Estimated by a model fitted to DFT

orthorhombic SrCaSi (100)/trigonal Sm2O2S (0001) / ML-r2SCAN+rVV10 / work of separation 0.74 J/m²